Machine-learning estimates, not calculations

rhombohedral perovskite AlLaO3, Fe(La)-Zn(Al) complex
functional: surrogate hybrid DFT (HSE06)
binding energy (positive if they attract) (Fe_La(0) + Zn_Al(0) → Fe_La–Zn_Al(0)): 0.54 eV